Output of a DFT surrogate for known or invented materials (not first-principles results):

We ran ML-r²SCAN with hybrid band edges on a GaP channel with a Ba0.5Hf0.5O1.29N0.14 dielectric (remark: a learned potential made the glass; this method failed a lab check) and found that its electron barrier is 1.21 eV.
We ran ML-r²SCAN with hybrid band edges on an InP channel with a Si0.6Al0.4O1.8 dielectric (remark: a learned potential made the glass; this method failed a lab check) and found that its electron barrier is 4.10 eV.
We ran ML-r²SCAN with hybrid band edges on a monolayer WS2 channel with a Sc0.9Ta0.1O1.37N0.15 dielectric (remark: a learned potential made the glass; this method failed a lab check) and found that its electron barrier is 2.11 eV.
We ran ML-r²SCAN with hybrid band edges on a 4H-SiC channel with a Si0.6Dy0.4O1.8 dielectric (remark: a learned potential made the glass; this method failed a lab check; 4f levels left out) and found that its electron barrier is 1.85 eV.
When amorphous Zr0.9Ta0.1O0.91N0.39 on Si is calculated with ML-r²SCAN with hybrid band edges (remark: a learned potential made the glass; this method failed a lab check), the electron barrier is 0.63 eV.
When a monolayer MoS2 channel with a B0.8Ti0.2O1.6 dielectric is calculated with ML-r²SCAN with hybrid band edges (remark: a learned potential made the glass; this method failed a lab check), the electron barrier is 1.82 eV.
When a GaN channel with an Al0.5Sc0.5O0.91N0.39 dielectric is calculated with ML-r²SCAN with hybrid band edges (remark: a learned potential made the glass; this method failed a lab check), the electron barrier is 1.56 eV.
We ran ML-r²SCAN with hybrid band edges on a monolayer WSe2 channel with a Hf0.7Al0.3O1.85 dielectric (remark: a learned potential made the glass; this method failed a lab check) and found that its electron barrier is 1.57 eV.